These calculated values have been blurred a little, so none is exact

approximate HSE06 gives Sn_i migration in zinc blende AsGa [F-43m, no. 216] (neutral charge state) (remark: The lowest form's or the saddle's largest moves, in the smaller cell and then in HSE06, add up to over 0.8 Å, so HSE06's value is less sure) an E_m (3D) of 0.28 eV.
approximate HSE06 gives substitutional Ga on the Hf site adjacent to substitutional Sc on the Hf site in HfO4Zr [Pc, no. 7] (ordered alloy) a binding energy (positive means attraction) for (Ga_Hf-Sc_Hf)^2- formed from Ga_Hf^- + Sc_Hf^- of -0.35 eV.